{"formula": "Zr5Pb3/N-terminated diamond(111) Schottky contact", "xc": "ML-r2SCAN with HSE06 band edges", "remark": "this method failed a lab check", "n-type SBH [eV]": 0.97}
{"formula": "Ir5AsS4", "sg": "#71", "xc": "ML-DFT-r2SCAN", "shear modulus μ [GPa]": 71}
{"formula": "Cs3Y(PO4)2", "sg": "P21", "case": "Zr on Y's site", "xc": "ML-DD-RSH-CAM", "remark": "further charges may be stable", "trap level Et − Ev (0/+1) [eV]": 7.04}
{"formula": "LaGeSe2S2", "sg": "P1", "xc": "ML-DFT-HSE06", "estimated VBM–CBM gap [eV]": 1.67}
{"formula": "Mg3Ta on top of amorphous HfO2", "xc": "ML-DFT-r2SCAN", "remark": "a learned potential made the glass", "work of separation with slabs frozen at the interface geometry [J m-2]": 1.91}
{"formula": "In4SnSe7", "sg": "Pc", "case": "In on Sn's site", "xc": "ML-r2SCAN+rVV10 with HSE06 band edges", "remark": "further charges may be stable", "trap level Et − Ev (-1/0) [eV]": 1.04}
{"formula": "(011)-oriented ScRhPdCu surface", "sg": "#47", "xc": "ML-DFT-r2SCAN", "workfunction [eV]": 4.13}
{"formula": "(110)-oriented Mn3Al2AsO15 surface", "sg": "#44", "xc": "ML-DFT-r2SCAN", "E_vac − E_VBM [eV]": 7.57}